Estimates, from a fitted model

ML-estimated bandgap [eV]
ScTl₀.₉₄Ag₀.₀₆Se₂ 1.0
In₀.₀₆Zr₀.₉₄S₂ 1.8
NdCO2 3.7
Cd₀.₃₃₇₆Zn₀.₀₈₄₄In₀.₄₁₃S 2.6
Dy₄Si(SeO)₄ 2.0
ZnCo₂O₃ 2.8
KLaGeSe₄ 2.5
P₁.₉₆Nb₀.₀₄O₅ 3.4